ML-r2SCAN+rVV10 predicts that lutetium monosulfide (100)/gallium arsenide (100), lattice match 2 (remark: this method failed a lab check) has a work of interfacial separation of 1.4 J/m2.
ML-r2SCAN+rVV10 predicts that Fm-3m KF(100) on R-3m SnSb2Te4(0001) (remark: this method failed a lab check) has a work of interfacial separation of 0.2 J/m2.